Learned estimates of DFT results (not simulated directly)

[ML-r²SCAN] Cr1 Fe3 O4 Se4 Sr4 Zn2 (Ama2): DOS-weighted average phonon frequency ωav = 195 1/cm